Calculated results with some random noise added

3C-carborundum, diffusion of the B_C-Va_C complex, +1 charge state
functional: approximate HSE06 hybrid DFT
3D migration energy barrier E_m: 5.64 eV